Estimates for ideal, clean interfaces

Formula, Method, Remark, Result
SrAs (101̄0)/Ag₂ZnSiS₄ (010), estimated r2SCAN+rVV10, -, interface separation energy 1.11 J/m^2
CuAl (112̄)/FeSi (110), estimated r2SCAN+rVV10, this method failed a lab check: work of separation, interface separation energy 3.67 J/m^2
I4/mmm NbPd3(101) on Fm-3m ScS(100), estimated r2SCAN+rVV10, -, interface separation energy 1.98 J/m^2
BaMoO₄ (001)/ZnSe (100), estimated r2SCAN+rVV10, -, interface separation energy 0.72 J/m^2
Mo (110) on a SiO₂ (001) (α-cristobalite type) substrate, estimated r2SCAN+rVV10, this method failed a lab check: a work of adhesion's change between two substrates, work of interfacial separation per unit area 2.4 J/m^2
RuO₂ (110)/K₃OI (110), estimated r2SCAN+rVV10, this method failed a lab check: work of separation, interface separation energy 0.7 J/m^2
LiPb (112̄0)/NdTe (100), estimated r2SCAN+rVV10, -, interface separation energy 0.71 J/m^2
monoclinic MoO₂ (010)/CaAg (010), estimated r2SCAN+rVV10, -, interface separation energy 2.07 J/m^2
TiAl₃ (112)/tetragonal MoO₂ (100), estimated r2SCAN+rVV10, -, interface separation energy 2.68 J/m^2
LuRh₂ (100)/c-BN (100), estimated r2SCAN+rVV10, this method failed a lab check: work of separation, interface separation energy 3.55 J/m^2
LiZn (110)/hexagonal NbN (101̄0), estimated r2SCAN+rVV10, -, interface separation energy 2.06 J/m^2
P6/mmm AlB2(10-12) on Fm-3m TiN(100), estimated r2SCAN+rVV10, -, interface separation energy 1.86 J/m^2
FeNi₃ (110)/Zn (101̄0), estimated r2SCAN+rVV10, -, interface separation energy 3.47 J/m^2
ThNi₂ (0001)/HoRh (111), estimated r2SCAN+rVV10, -, interface separation energy 3.97 J/m^2
W₅Si₃ (101)/CoAl (110), estimated r2SCAN+rVV10, -, interface separation energy 3.99 J/m^2
HfMo₂ (111)/NbTe₄ (111), estimated r2SCAN+rVV10, -, interface separation energy 3.17 J/m^2
Pb (111) on a paratellurite-type TeO₂ (101) substrate, estimated r2SCAN+rVV10, this method failed a lab check: a work of adhesion's change between two substrates, work of interfacial separation per unit area 0.36 J/m^2
Fm-3m Ag(111) on P-3m1 Nd2O3(01-11), estimated r2SCAN+rVV10, this method failed a lab check: work of separation, interface separation energy 0.84 J/m^2
Tl (0001) on a Si-terminated FeSi-type CoSi (111) substrate, estimated r2SCAN+rVV10, "this method has passed no lab check, and failed one on pairs that react", work of interfacial separation per unit area 1.75 J/m^2
ZrIr₃ (100)/bcc W (100), estimated r2SCAN+rVV10, -, interface separation energy 6.16 J/m^2
Cu₃Sn (001)/SrPd₂ (100), estimated r2SCAN+rVV10, -, interface separation energy 2.4 J/m^2
LaSe (100)/V (100), estimated r2SCAN+rVV10, -, interface separation energy 1.86 J/m^2
Mo₂C (010)/Pd (100), estimated r2SCAN+rVV10, -, interface separation energy 4.4 J/m^2
YCrO₃ (001)/PtO₂ (100), estimated r2SCAN+rVV10, -, interface separation energy 3.36 J/m^2
Sb (011̄5)/AlNbO₄ (001), estimated r2SCAN+rVV10, this method failed a lab check: work of separation, interface separation energy 0.22 J/m^2
ScAl₃C₃ (0001)/hexagonal GaN (0001)A, estimated r2SCAN+rVV10, -, interface separation energy 3.71 J/m^2
Im-3m Mo(111) on P63/mcm Nb5N6(0001), estimated r2SCAN+rVV10, -, interface separation energy 3.02 J/m^2
Zr₅Si₃ (101̄0)/SrHfO₃ (010), estimated r2SCAN+rVV10, this method failed a lab check: work of separation, interface separation energy 1.91 J/m^2
YB₁₂ (100)/Cs₂SnCl₆ (100), estimated r2SCAN+rVV10, this method failed a lab check: work of separation, interface separation energy 0.28 J/m^2
Fe (110) on a rock salt-type MgO (110) substrate, estimated r2SCAN+rVV10, this method failed a lab check: a work of adhesion's change between two substrates, work of interfacial separation per unit area 2.11 J/m^2
YPt₂ (110)/Rh (110), estimated r2SCAN+rVV10, -, interface separation energy 4.64 J/m^2
P63cm GdInO3(11-20) on C2/c V2Se9(110), estimated r2SCAN+rVV10, -, interface separation energy 0.51 J/m^2